Formula  Functional  Remark  Young's modulus of elasticity [GPa]
non-crystalline Hf–Sr–Ca–O (22.5 at.% Hf, 9.3 at.% Sr, 7 at.% Ca and 61.2 at.% O)  ML-r2SCAN+rVV10  a learned potential made the glass  99